Mg3Mo2O8F2 (R-3m) was studied in ML-DFT-r2SCAN, where its ε_elec from r2SCAN equals 2.70.
Within ML-r2SCAN+rVV10, Ru (0001) deposited on SrMoO3 (110) (remark: this method failed a lab check) is found to have a separation work of 2.40 J m-2.
Within ML-DFT-HSE06, ZnFeO(TaO4) (Cc) is found to have an electronic part of the relative permittivity (ε_el) of 4.60.
La6Y6Zn14Ge9Au4 (R-3m) was studied in ML-DFT-r2SCAN, where its plasma frequency ω_p equals 2.23 eV.